Machine-learning estimates, not calculations

With estimated r2SCAN+rVV10, we obtain for AlF3 (11-20)/MgAl2C2 (0001) a work of separation of 0.51 J/m².